gadolinium hexaboride on top of AlGaAs₂(110) by ML-r2SCAN with HSE06 band edges (remark: this method failed a lab check; 4f levels left out) -> electron barrier 0.72 eV